Surrogate-model predictions

## hexagonal TiSe(10-10) grown on cubic Li2AgSb(100)
ML-predicted r²SCAN+rVV10 results
remark: this method failed a lab check: work of separation
ideal work of separation: 0.86 J m-2

## hexagonal La(0001) grown on orthorhombic Cu3Ge(001)
ML-predicted r²SCAN+rVV10 results
ideal work of separation: 2.57 J m-2

## C15 ZrW2(110) grown on cubic Na2S(110)
ML-predicted r²SCAN+rVV10 results
remark: this method failed a lab check: work of separation
ideal work of separation: 1.39 J m-2

## tetragonal TiAl3(001) grown on B2 HoRh(100)
ML-predicted r²SCAN+rVV10 results
ideal work of separation: 4.31 J m-2

## orthorhombic Si2N2O(110) grown on rhombohedral MgB9N(0001)
ML-predicted r²SCAN+rVV10 results
ideal work of separation: 2.29 J m-2

## monoclinic TiS3(001) grown on cubic Xe(110)
ML-predicted r²SCAN+rVV10 results
ideal work of separation: 0.15 J m-2

## trigonal Ni2In3(10-10) grown on B2 TbMg(100)
ML-predicted r²SCAN+rVV10 results
ideal work of separation: 2.87 J m-2

## fcc Cu(110) grown on monoclinic Zn3Mo2O9(001)
ML-predicted r²SCAN+rVV10 results
remark: this method failed a lab check: work of separation
ideal work of separation: 1.2 J m-2

## body-centered tetragonal In(001) grown on rock-salt HoN(100)
ML-predicted r²SCAN+rVV10 results
remark: this method failed a lab check: work of separation
ideal work of separation: 1.23 J m-2

## Zr(0001)–B-terminated YB2(0001) interface
ML-predicted r²SCAN+rVV10 results
remark: this method has passed no lab check, and failed one on pairs that react
ideal work of separation: 7.59 J m-2

## rhombohedral Ni3S2(10-11) grown on cubic GaAs(110)
ML-predicted r²SCAN+rVV10 results
remark: this method failed a lab check: work of separation
ideal work of separation: 0.65 J m-2

## Fd-3m ZnAl2O4(110) on Pna21 ZnGeN2(010)
ML-predicted r²SCAN+rVV10 results
ideal work of separation: 1.99 J m-2

## Fm-3m KBr(100) on Pm-3m BaZrO3(100)
ML-predicted r²SCAN+rVV10 results
ideal work of separation: 0.44 J m-2

## hexagonal Zr(0001) grown on C15 NdPt2(100)
ML-predicted r²SCAN+rVV10 results
ideal work of separation: 3.9 J m-2

## fcc Au(111) grown on AlB2-type ThNi2(10-11)
ML-predicted r²SCAN+rVV10 results
ideal work of separation: 2.96 J m-2

## tetragonal AlInP2(112) [zincblende (110)] grown on cubic SrTe(100)
ML-predicted r²SCAN+rVV10 results
ideal work of separation: 0.38 J m-2

## rock-salt InTe(100) grown on tetragonal FeNi(100)
ML-predicted r²SCAN+rVV10 results
ideal work of separation: 2.09 J m-2

## Pb(001) on ZrO2-ended BaZrO3(001) (cubic perovskite structure)
ML-predicted r²SCAN+rVV10 results
remark: this method failed a lab check: a work of adhesion's change between two substrates
ideal work of separation: 0.53 J m-2

## cubic FeS2(100) grown on cubic CsPbCl3(100)
ML-predicted r²SCAN+rVV10 results
ideal work of separation: 0.61 J m-2

## tetragonal SrNb4O6(001) grown on rock-salt NaH(100)
ML-predicted r²SCAN+rVV10 results
remark: this method failed a lab check: work of separation
ideal work of separation: 1.06 J m-2

## tetragonal AgYTe2(001) grown on cubic SnTe(100)
ML-predicted r²SCAN+rVV10 results
ideal work of separation: 0.39 J m-2

## tetragonal CrO2(110) grown on rhombohedral Sr2NI(0001)
ML-predicted r²SCAN+rVV10 results
remark: this method failed a lab check: work of separation
ideal work of separation: 0.55 J m-2

## cubic YH2(111) grown on B2 TbMg(100)
ML-predicted r²SCAN+rVV10 results
ideal work of separation: 1.72 J m-2

## orthorhombic CrB(111) grown on orthorhombic Sr2Ge(100)
ML-predicted r²SCAN+rVV10 results
remark: this method failed a lab check: work of separation
ideal work of separation: 1.52 J m-2

## hexagonal YGa2(11-20) grown on tetragonal Nb4N5(100)
ML-predicted r²SCAN+rVV10 results
ideal work of separation: 2.48 J m-2

## antiperovskite Sr3BiN(110) grown on cubic Cs2PtCl6(110)
ML-predicted r²SCAN+rVV10 results
ideal work of separation: 1.25 J m-2

## cubic RuAl(100) grown on orthorhombic Cu2GeTe3(010)
ML-predicted r²SCAN+rVV10 results
ideal work of separation: 2.97 J m-2

## fcc Cu(111) grown on cubic CaS(100)
ML-predicted r²SCAN+rVV10 results
remark: this method failed a lab check: work of separation
ideal work of separation: 0.89 J m-2

## cubic YZn(110) grown on cubic PrB6(111)
ML-predicted r²SCAN+rVV10 results
ideal work of separation: 2.2 J m-2

## Pb(001)–zinc blende-structured SiC(110) interface
ML-predicted r²SCAN+rVV10 results
remark: this method failed its lab check
ideal work of separation: 1.38 J m-2

## orthorhombic YSi(010) grown on hexagonal La(0001)
ML-predicted r²SCAN+rVV10 results
ideal work of separation: 1.78 J m-2

## Mg(0001)–NiSi2(111) interface
ML-predicted r²SCAN+rVV10 results
remark: this method has passed no lab check, and failed one on pairs that react
ideal work of separation: 1.72 J m-2